These calculated values have been blurred a little, so none is exact.

If approximate r2SCAN with HSE06 band edges is used for the PdSn4/AlGaN2(0001) interface (remark: this method failed its lab check), the resulting φBn is about 1.68 eV.
For the Ca5Au2/Si(110) interface (remark: this method failed its lab check), the approximate r2SCAN with HSE06 band edges φBn is 0.8 eV.
Approximate r2SCAN+rVV10 with HSE06 band edges | the 1T-TaSe2/single-layer ZrS2 contact (remark: this method failed a lab check: a barrier's change between two contacts, against spectra) | φBn | about 0.48 eV
The φBn that approximate r2SCAN with HSE06 band edges assigns to the MoNi3/Ge(110) interface (remark: this method failed its lab check) is 0.5 eV.
For the electron barrier height for amorphous Zr0.7Ti0.3O1.45N0.36 on 4H-SiC (remark: a learned potential made the glass; this method failed a lab check: barrier for electrons), the approximate r2SCAN with hybrid band edges value is about -0.66 eV.
The short answer is that the approximate r2SCAN+rVV10 with HSE06 band edges φBn for Sb(0001) on Y2Si2O7(110) (thortveitite structure) is about 3.28 eV.
In approximate r2SCAN+rVV10 with HSE06 band edges, the φBn associated with the VSe2/single-layer GaTe contact (remark: this method failed a lab check: a barrier's change between two contacts, against spectra) is 1.32 eV.
The entry for the SrVO3/GaN(000-1) interface (remark: this method failed its lab check) records the approximate r2SCAN with HSE06 band edges φBn as 3.14 eV.
The approximate r2SCAN+rVV10 with HSE06 band edges φBn for a Ni(001)/tetragonal zirconia-type ZrO2(101) stack is about 1.82 eV.
Approximate r2SCAN with HSE06 band edges φBn for the NiSi2/CdSe(10-10) interface (remark: this method failed a lab check: a barrier's change between two contacts on one III–V crystal; this method failed a lab check: a barrier's change between two nitrides or other such compounds on Si or Ge): 0.12 eV.
For Fddd TiSi2(111) on F-43m CdTe(110) (remark: this method failed a lab check: a barrier's change between two metals on one substrate), the approximate r2SCAN+rVV10 with HSE06 band edges φBn is about 0.0 eV.
Q: What is the approximate r2SCAN with HSE06 band edges φBn for YRh5 on 3C-SiC(001) (remark: this method failed its lab check)? A: 0.7 eV.
For tetragonal MoO2(101) on a TeO2(100) substrate (remark: this method failed a lab check: a barrier's change between two metals on one substrate), the φBn at the approximate r2SCAN+rVV10 with HSE06 band edges level of theory is 1.21 eV.
Within the approximate r2SCAN with HSE06 band edges approximation, the φBn for the Zr2Si/4H-SiC(000-1) interface (remark: this method failed its lab check) takes the value about 1.1 eV.
The entry for the Be/AlN(10-10) interface (remark: this method failed its lab check) records the approximate r2SCAN with HSE06 band edges φBn as about 2.7 eV.
